Estimates for ideal, clean interfaces

Crystal; Method; Remark; Work of separation per unit area [J/m^2]
cubic HfRu (100)/tetragonal MgF₂ (100) junction; surrogate r²SCAN+rVV10; this method failed a lab check: work of separation; 1
face-centered cubic Th (100)/α-V₃S (101) junction; surrogate r²SCAN+rVV10; -; 3
cubic V₃Si (110)/hexagonal Nb₂GaC (0001) junction; surrogate r²SCAN+rVV10; -; 4.6
MgCu2-type HfMo₂ (100)/tetragonal ZrS (001) junction; surrogate r²SCAN+rVV10; -; 2.7
cubic C (100)/tetragonal Tb₂O₂Te (103) junction; surrogate r²SCAN+rVV10; -; 1.8
tetragonal PdHg (101)/monoclinic AlNbO₄ (201̄) junction; surrogate r²SCAN+rVV10; this method failed a lab check: work of separation; 0.4
R-3m LiRhO2(0001) on Pnma LaYO3(110); surrogate r²SCAN+rVV10; -; 1.4
P6/mmm TiB2(10-12) on Immm Na2PtO2(010); surrogate r²SCAN+rVV10; this method failed a lab check: work of separation; 1.9
cubic TiN (100)/hexagonal LaGa₂ (0001) junction; surrogate r²SCAN+rVV10; -; 1.5
P-6m2 TaN(10-10) on Cmcm AgCuS(010); surrogate r²SCAN+rVV10; this method failed a lab check: work of separation; 0.5
face-centered cubic Au (111)/cubic Rb₂TeCl₆ (111) junction; surrogate r²SCAN+rVV10; this method failed a lab check: work of separation; 0.4
P-6m2 MoP(0001) on Fm-3m Pd(100); surrogate r²SCAN+rVV10; -; 5
monoclinic TaSb₂ (201̄)/hexagonal LaCu₂ (0001) junction; surrogate r²SCAN+rVV10; -; 2.1
rhombohedral Bi₂Se₃ (0001)/tetragonal NiF₂ (110) junction; surrogate r²SCAN+rVV10; -; 0.2
α-Ti₂Se (100)/CuAu-type NbIr (100) junction; surrogate r²SCAN+rVV10; -; 4.3
orthorhombic Ti₆Ge₅ (110)/cubic TiIr₃ (111) junction; surrogate r²SCAN+rVV10; -; 4.9
tetragonal FePd (101)/tetragonal Ca₄Sb₂O (001) junction; surrogate r²SCAN+rVV10; this method failed a lab check: work of separation; 1.6
cubic Sc₃InN (110)/NiAs-type RhTe (101̄0) junction; surrogate r²SCAN+rVV10; -; 2.2
tetragonal NbP (001)/monoclinic Ni₅Ge₃ (110) junction; surrogate r²SCAN+rVV10; -; 4
tetragonal Hf₂Si (001)/tetragonal Co₂B (101) junction; surrogate r²SCAN+rVV10; -; 4.9
F-43m ScPdSb(110) on C2221 Y3TaO7(100); surrogate r²SCAN+rVV10; -; 1.7
P21/m Zn3Mo2O9(001) on P63mc CdSe(11-20); surrogate r²SCAN+rVV10; -; 0.7
P-6m2 NbN(10-10) on R-3m NaN3(11-20); surrogate r²SCAN+rVV10; this method failed a lab check: work of separation; 0.5
CsCl-type ErMg (100)/monoclinic TaSb₂ (001) junction; surrogate r²SCAN+rVV10; -; 3.1